Estimated by a model fitted to DFT

| formula | space group | case | theory | remark | result |
|---|---|---|---|---|---|
| wurtzite AlN | P63mc | substitutional Ni on the Al sublattice paired with an extra, interstitial Fe atom | ML-estimated HSE06 | shallow levels aren't counted | E(-1/-2) − E_VBM 5.05 eV |
| rhombohedral YOF | - | W_int(+2) | estimated r2SCAN | - | kinetic barrier to long-range diffusion 1.95 eV |
| monoclinic hafnium oxide | - | pair made of a vanadium interstitial defect and sulfur incorporated on the oxygen sublattice | ML-predicted hybrid DFT (HSE06) | - | binding energy for (S_{O}–vanadiumᵢ) (q = 0) from S_{O} (q = 0) + vanadiumᵢ (q = 0) (> 0 is attractive) 0.5 eV |
| BN | F-43m | F_N-Ni_i pair | ML-estimated HSE06 | - | equilibrium binding energy at the valence band's top -2.62 eV |
| monoclinic Ga2O3 | - | nearest-neighbor pair of a P_Ga substitution and As in place of one O atom | ML-estimated HSE06 | - | binding energy (positive if they attract) (As_O(-1) + P_Ga(+2) → As_O–P_Ga(+1)) 1.66 eV |
| diamond cubic Si | - | defect pair of Sb on a lattice site and vanadium in an interstitial position | estimated hybrid DFT (HSE06) | shallow levels aren't counted | transition level above valence band (+2/+1) 0.63 eV |
| β-Si3N4 | P63/m | substitutional Zr on the Si site with substitutional Te on the N site as its nearest neighbour | ML-predicted HSE06 | shallow levels aren't counted | transition level below conduction band (-2/-3) 0.14 eV |
| hexagonal La2O3 | - | Ge_La-N_O pair | ML-predicted HSE06 | - | fixed-charge binding energy (q = -2) 0.47 eV |
| rhombohedral LaAlO3 | - | P occupying one La site directly beside the N interstitial | ML-HSE06 | - | complex binding energy for total charge +1 2.09 eV |
| diamond (C) | - | nearest-neighbour pair of the N interstitial and Be at an interstitial site | estimated HSE06 | - | fixed-charge binding energy (q = 0) 3.96 eV |
| 3C-SiC | F-43m | B_C-Ru_Si pair | ML-HSE06 | shallow levels aren't counted | ε(+1/0) above the valence band maximum 1.68 eV |
| zinc-blende AlAs | - | complex of Sn substituting for Al and W on the Al site | estimated HSE06 | - | Fermi-level-dependent binding energy at the conduction band's bottom 0.4 eV |
| monoclinic ZrO2 | - | I on O's site next to Ti on Zr's site | ML-estimated HSE06 | shallow levels aren't counted | energy of the +5/+3 transition above the valence band top 0.37 eV |
| α-Al2O3 | - | N on O's site next to Se on O's site | ML-HSE06 | shallow levels aren't counted | E(+1/0) − E_VBM 2.74 eV |
| InGaZnO4 | P2/m | first-neighbour pair formed by substitutional Sn on the Ga site and Ti substituting for Zn, an ordered alloy | ML-HSE06 | - | defect-pair binding energy for Sn_Ga(+1) + Ti_Zn(+2) → Sn_Ga–Ti_Zn(+3) -0.6 eV |
| zinc-blende GaAs | F-43m | C_As-Y_Ga complex | ML-predicted HSE06 | - | energy lowering upon pairing, C_As(-1) + Y_Ga(0) → C_As–Y_Ga(-1) 0.31 eV |